A fitted model's guesses for possibly hypothetical materials (not simulated directly):

We ran ML-r²SCAN on Co3Si2 [Cmcm] and found that its resistivity times mean free path along best axis is 10.3 ×10⁻¹⁶ Ω m². When Zr4GeSiN [Cmcm] is calculated with ML-r²SCAN, the resistivity times mean free path along best axis is 18.3 ×10⁻¹⁶ Ω m². We ran ML-r²SCAN on PaGeTe [P4/nmm] and found that its resistivity times mean free path along best axis is 17.1 ×10⁻¹⁶ Ω m². When ScPtAs [I41md] is calculated with ML-r²SCAN, the resistivity times mean free path along best axis is 23.5 ×10⁻¹⁶ Ω m². We ran ML-r²SCAN on LaAg3Ga2 [P63/mmc] and found that its resistivity times mean free path along best axis is 12.5 ×10⁻¹⁶ Ω m². When SrGa8CuNi3Pd3 [Cmmm] is calculated with ML-r²SCAN, the resistivity times mean free path along best axis is 10.4 ×10⁻¹⁶ Ω m². When Ta6Nb5Hf [Immm] is calculated with ML-r²SCAN, the resistivity times mean free path along best axis is 5.07 ×10⁻¹⁶ Ω m². When BaNdCo2 [C2/c] is calculated with ML-r²SCAN, the resistivity times mean free path along best axis is 32.4 ×10⁻¹⁶ Ω m². When Ta6NbRu5 [Immm] is calculated with ML-r²SCAN, the resistivity times mean free path along best axis is 11.5 ×10⁻¹⁶ Ω m². We ran ML-r²SCAN on La2Pd2In [Immm] and found that its resistivity times mean free path along best axis is 14.0 ×10⁻¹⁶ Ω m². When Ti3InSr2 [P63/mmc] is calculated with ML-r²SCAN, the resistivity times mean free path along best axis is 31.3 ×10⁻¹⁶ Ω m². When Ba7Ga(BO3)6 [R-3] is calculated with ML-r²SCAN, the resistivity times mean free path along best axis is 115 ×10⁻¹⁶ Ω m².